Machine-learning estimates, not calculations

ML-predicted r2SCAN+rVV10 predicts that P63/mmc Cr2AlC(10-10) on Fm-3m CsF(100) (remark: this method failed a lab check: work of separation) has a separation work of 0.51 J/m².
ML-predicted r2SCAN+rVV10 gives B2 HoRh (110)/tetragonal Cu2CdSnS4 (001) (remark: this method failed a lab check: work of separation) a separation work of 2.12 J/m².
ML-predicted r2SCAN+rVV10 gives 1T-PtTe2 (0001)/CrB-type NiB (010) a separation work of 1.14 J/m².
ML-predicted r2SCAN+rVV10 gives tetragonal Li2CN2 (101)/monoclinic HfO2 (10-1) a separation work of 1.09 J/m².
ML-predicted r2SCAN+rVV10 gives Cmcm HfSi2(010) on Pa-3 RuS2(100) (remark: this method failed a lab check: work of separation) a separation work of 2.74 J/m².
ML-predicted r2SCAN+rVV10 gives fcc Al (111)/bcc V (110) a separation work of 4.2 J/m².
ML-predicted r2SCAN+rVV10 predicts that cubic TbHg (111)/fcc Pt (100) has a separation work of 4.56 J/m².
ML-predicted r2SCAN+rVV10 gives cubic ZrC (100)/tetragonal Th2N2Te (101) (remark: this method failed a lab check: work of separation) a separation work of 1.02 J/m².
ML-predicted r2SCAN+rVV10 gives Pm-3m VRh3(100) on Pm-3m TaIr3(100) a separation work of 7.12 J/m².
ML-predicted r2SCAN+rVV10 gives Rh (111) on a TiSi (210) substrate (remark: this method has passed no lab check, and failed one on pairs that react) an ideal work of separation (W_sep) of 4.81 J/m².
ML-predicted r2SCAN+rVV10 gives Im-3m Nb(110) on P63/mcm Sc5Si3(0001) a separation work of 3.43 J/m².
ML-predicted r2SCAN+rVV10 gives rock-salt NdS (100)/orthorhombic Pd3B (001) a separation work of 2.01 J/m².
ML-predicted r2SCAN+rVV10 predicts that CaCu5-type ThIr5 (11-21)/β-Ta2N (0001) has a separation work of 6.02 J/m².
ML-predicted r2SCAN+rVV10 predicts that Pm-3m MgAu(111) on P63/mmc Ti2AlC(0001) has a separation work of 3.23 J/m².
ML-predicted r2SCAN+rVV10 predicts that hexagonal NbN (10-11)/tetragonal TaO2 (101) has a separation work of 3.05 J/m².
ML-predicted r2SCAN+rVV10 gives Au (111) on a NbC (001) substrate (remark: this method has passed no lab check, and failed one on pairs that react) an ideal work of separation (W_sep) of 1.7 J/m².